Approximate values: calculated results with some random noise added.

The approximate r2SCAN+rVV10 with HSE06 band edges functional places the valence band lineup (BaTe₂ measured from Te₂SO₇) for a tetragonal BaTe₂ (100)/orthorhombic Te₂SO₇ (010) stack at about 4.0 eV.
Here the impurity energy in bulk Si₀.₅Ge₀.₅ relative to bulk silicon for Ga replacing Ge or Si at the interface between Si₀.₅Ge₀.₅ and the Si(110) substrate (1.19×10¹⁴ atoms/cm²) (remark: the alloy is an ordered stand-in) is given by approximate DFT-HSE06 as -0.3 eV.
When a vacancy–vacancy defect pair (V_O–V_O) in sinoite (disilicon dinitride oxide) is treated with approximate PBE0, the binding energy of the complex for (V_O-V_O)′ formed from V_O′ + V_O× (positive means attraction) is about 0.45 eV.
Based on approximate LDA (VASP, on a learned potential's structure), the segregation energy normalized by the number of defects for the Ru (202̄3) GB with O interstitials at sites 1 and 3 is estimated at about -1.75 eV.
Going by approximate DFT-r2SCAN, the lowest energy found at a separation of 3.97 Å relative to the nearest-neighbor pair (charge state 0) for a silicon–silicon defect pair (Si_As–Si_B) in cubic boron arsenide should be 0.50 eV.
For a system consisting of a magnesium–oxygen defect pair (Mg_C–O_C) in cubic diamond (carbon), the approximate DFT-HSE06 binding energy of the complex for (Mg_C-O_C)• formed from Mg_C× + O_C• (positive means attraction) is 5.17 eV.
Property: segregation energy relative to bulk silicon; system: the Si/Si₀.₇₅Ge₀.₂₅(001) heterostructure with Se replacing an interfacial Ge or Si atom (1.66×10¹⁴ atoms/cm²) (remark: the alloy is an ordered stand-in); approximate DFT-r2SCAN value: about -0.1 eV.
For the E(Ga site, 4th atomic layer of GaAs) − E(main interface site) for Be incorporated on Al or Ga sites at the AlAs/GaAs(001) heterojunction interface (1.56×10¹⁴ atoms/cm²), the approximate DFT-HSE06 value is about -0.03 eV.
Within the approximate DFT-r2SCAN approximation, the free energy of grain boundary segregation for Sb in the Ir matrix (T = 750 K) takes the value -1.03 eV.
Checked the approximate DFT-r2SCAN dopant energy at the interface relative to that in bulk GaAs for Fe incorporated on Ga or In sites at the In₀.₅Ga₀.₅P/GaAs(001) heterojunction interface (1.56×10¹⁴ atoms/cm²) and got about -0.15 eV.
